This document contains no calculations or measurements, only machine-learned estimates of what each named method would give. Some random noise has been added.

If ML-HSE06 is used for the vacancy-dopant cluster Zn2B2V in diamond-cubic Ge (Fd-3m), the resulting total binding energy (neutral cluster relative to all its separate neutral parts, positive if bound) is 1.9 eV.
Our ML-HSE06 estimate of the binding energy (positive if they attract) (between neutral defects) for a pair made of Au on the Ge site and In on the Ge site in zinc-blende SiGe (modeled as an ordered alloy) is about 0.35 eV.
Result for the Cl-Ca pair ($\mathrm{Cl_{i}}$–$\mathrm{Ca_{Si}}$) in Si-I, ML-HSE06 level, E$_{b}$ (> 0 is attractive) for neutral defects: about 2.42 eV.
Applied to S on Ge's site next to interstitial Li in zinc-blende SiGe (F-43m, an ordered alloy), ML-HSE06 gives the association energy for neutral pair from neutral constituents (energy released on pairing) as 0.05 eV.
Entry for substitutional Hf on the Ge site adjacent to substitutional S on the Ge site in zinc-blende SiGe (F-43m, an ordered alloy): ML-HSE06 pair binding energy (isolated defects minus complex) for neutral defects = 0.82 eV.
Going by ML-HSE06, the binding energy (positive if they attract) (between neutral defects) for the Cr–Pt complex (Cr_Ge–Pt_Ge) in α-Ge should be about 0.7 eV.
Entry for Ru on Si's site next to interstitial Sc in zinc-blende SiGe (F-43m, an ordered alloy): ML-HSE06 complex binding energy (neutral pair from neutral constituents, energy cost of separating the pair) = 1.7 eV.
